Crystal	Theory	Remark	Result
SrWO4(001)/K2SiF6(111)	ML-r²SCAN+rVV10 with HSE06 band edges	-	valence-band edge of SrWO4 above that of K2SiF6 2.0 eV
BaAu2P4(001)/SrGd2O4(100)	ML-r²SCAN+rVV10 with HSE06 band edges	4f levels left out	valence-band edge of BaAu2P4 above that of SrGd2O4 2.1 eV
Pnma PbCl2(100) on Cmcm CaPtO3(110)	ML-r²SCAN+rVV10 with HSE06 band edges	-	valence-band edge of PbCl2 above that of CaPtO3 -1.1 eV
NdOBr(001)/PdP2O6(210)	ML-r²SCAN+rVV10 with HSE06 band edges	4f levels left out	valence-band edge of NdOBr above that of PdP2O6 0.6 eV
P63/mmc BN(0001) on P42/mmc PtS(101)	ML-r²SCAN+rVV10 with HSE06 band edges	-	valence-band edge of BN above that of PtS -1.2 eV
Rb2Se(111)/cubic C(100), lattice match 2	ML-r²SCAN+rVV10 with HSE06 band edges	-	valence-band edge of Rb2Se above that of C 1.4 eV
SrTiO3(110)/Sb2Te2Se(0001)	ML-r²SCAN+rVV10 with HSE06 band edges	-	valence-band edge of SrTiO3 above that of Sb2Te2Se -2.3 eV
Cmcm BaZnOS(010) on Ibam SiSe2(100)	ML-r²SCAN+rVV10 with HSE06 band edges	-	valence-band edge of BaZnOS above that of SiSe2 0.2 eV
InSb(110)/Mg2SiO4(010)	ML-r²SCAN+rVV10 with HSE06 band edges	-	valence-band edge of InSb above that of Mg2SiO4 3.6 eV
ZnTe(110)/MoSe2(0001), lattice match 2	ML-r²SCAN+rVV10 with HSE06 band edges	-	valence-band edge of ZnTe above that of MoSe2 -0.1 eV
KF(100)/SnO2(100), lattice match 2	ML-r²SCAN+rVV10 with HSE06 band edges	-	valence-band edge of KF above that of SnO2 0.1 eV
PtP2(110)/Ca2AsI(10-14)	ML-r²SCAN+rVV10 with HSE06 band edges	-	valence-band edge of PtP2 above that of Ca2AsI 0.1 eV
BiO2(100)/Ta3N5(001), lattice match 2	ML-r²SCAN+rVV10 with HSE06 band edges	-	valence-band edge of BiO2 above that of Ta3N5 -1.5 eV
P63mc ZnO(10-10) on Fd-3m Lu2Ti2O7(100), fit 3	ML-r²SCAN+rVV10 with HSE06 band edges	-	valence-band edge of ZnO above that of Lu2Ti2O7 0.4 eV
P42/mnm FeF2(110) on Fm-3m NaF(100), fit 2	ML-r²SCAN+rVV10 with HSE06 band edges	-	valence-band edge of FeF2 above that of NaF 4.1 eV
BeP2(110)/GaP(110)	ML-r²SCAN+rVV10 with HSE06 band edges	-	valence-band edge of BeP2 above that of GaP 0.1 eV
SrF2(111)/RuSi(100)	ML-r²SCAN+rVV10 with HSE06 band edges	-	valence-band edge of SrF2 above that of RuSi -5.5 eV
Bi2Al4O9(100)/CuInS2(110)	ML-r²SCAN+rVV10 with HSE06 band edges	-	valence-band edge of Bi2Al4O9 above that of CuInS2 -1.8 eV
GaSb(111)B/MgI2(0001)	ML-r²SCAN+rVV10 with HSE06 band edges	-	valence-band edge of GaSb above that of MgI2 2.9 eV
Si(110)/monoclinic BiVO4(11-1)	ML-r²SCAN+rVV10 with HSE06 band edges	-	valence-band edge of Si above that of BiVO4 2.1 eV
NaCl(100)/SiO2(110) (I-42d)	ML-r²SCAN+rVV10 with HSE06 band edges	-	valence-band edge of NaCl above that of SiO2 1.6 eV
Cmcm La3TaO7(110) on F-43m SiGe(110)	ML-r²SCAN+rVV10 with HSE06 band edges	-	valence-band edge of La3TaO7 above that of SiGe -3.0 eV
Zn2SnO4(101) [spinel (111)]/Ba2MgWO6(110)	ML-r²SCAN+rVV10 with HSE06 band edges	-	valence-band edge of Zn2SnO4 above that of Ba2MgWO6 0.6 eV
AgCl(100)/Cu2WS4(001)	ML-r²SCAN+rVV10 with HSE06 band edges	-	valence-band edge of AgCl above that of Cu2WS4 0.7 eV